Predictions of a model fitted to DFT for known or invented materials

TiIr3 on GaP(110) by ML-r²SCAN -> interface energy 0.57 J/m²
Nb3Ga on InAs(001) by ML-r²SCAN -> interface energy 0.28 J/m²
Ta on CdSe(10-10) by ML-r²SCAN -> interface energy 0.24 J/m²
CoSi/GaSb(110) metal-semiconductor junction by ML-r²SCAN -> interface energy 1.54 J/m²
LaZn/InGaAs₂(110) metal-semiconductor junction by ML-r²SCAN -> interface energy -1.81 J/m²
YIr/ZnTe(110) metal-semiconductor junction by ML-r²SCAN -> interface energy -0.29 J/m²
Pd₅B₂/N-terminated diamond(111) metal-semiconductor junction by ML-r²SCAN -> interface energy 4.62 J/m²
Zr₅Pb₃/ZnO(000-1) metal-semiconductor junction by ML-r²SCAN -> interface energy -3.10 J/m²
YSe on F-terminated diamond(110) by ML-r²SCAN -> interface energy -4.96 J/m²
SrVO₃/GaN(000-1) metal-semiconductor junction by ML-r²SCAN -> interface energy 0.24 J/m²
AuGa₂/Si(100) metal-semiconductor junction, with interfacial Cl by ML-r²SCAN -> interface energy 0.60 J/m²
Co₂Si/BP(001) metal-semiconductor junction by ML-r²SCAN -> interface energy 1.66 J/m²
Zr₂Pd/Si(110) metal-semiconductor junction, with interfacial Pt by ML-r²SCAN -> interface energy -0.75 J/m²
Nb₃Pt/ZnO(000-1) metal-semiconductor junction by ML-r²SCAN -> interface energy -1.12 J/m²
YSn₃/Ga₂AsP(001) metal-semiconductor junction by ML-r²SCAN -> interface energy 0.07 J/m²
Co/Ge(111) metal-semiconductor junction by ML-r²SCAN -> interface energy 1.51 J/m²
WNi₄/CdS(10-10) metal-semiconductor junction by ML-r²SCAN -> interface energy 1.08 J/m²
PdSn/AlGaN₂(0001) metal-semiconductor junction by ML-r²SCAN -> interface energy 1.70 J/m²
Sc on ZnTe(110) by ML-r²SCAN -> interface energy -1.38 J/m²
YZn₁₂/SiGe(110) metal-semiconductor junction by ML-r²SCAN -> interface energy 0.85 J/m²
Hf₂Si/β-Ga₂O₃(100) metal-semiconductor junction by ML-r²SCAN -> interface energy -2.87 J/m²
NiAs/ZnS(001) metal-semiconductor junction by ML-r²SCAN -> interface energy 1.10 J/m²
Hf₃Ge₂/ZnS(110) metal-semiconductor junction by ML-r²SCAN -> interface energy 0.27 J/m²
Hf2Pd on InAs(001) by ML-r²SCAN -> interface energy 0.07 J/m²
VNi₂Ga/GaAs(110) metal-semiconductor junction by ML-r²SCAN -> interface energy 0.82 J/m²
LaPd₃/Ge(111) metal-semiconductor junction by ML-r²SCAN -> interface energy -0.08 J/m²
ZrC/Si(100) metal-semiconductor junction, with interfacial Zr by ML-r²SCAN -> interface energy 0.67 J/m²
VNi₃/Si(100) metal-semiconductor junction, with interfacial Se by ML-r²SCAN -> interface energy 0.16 J/m²
W₂B/3C-SiC(100) metal-semiconductor junction by ML-r²SCAN -> interface energy 2.59 J/m²
WIr₃/InAlAs₂(110) metal-semiconductor junction by ML-r²SCAN -> interface energy 1.28 J/m²
NbIr/Ga₂AsSb(001) metal-semiconductor junction by ML-r²SCAN -> interface energy 0.91 J/m²
AuZn/diamond(100) metal-semiconductor junction by ML-r²SCAN -> interface energy 4.30 J/m²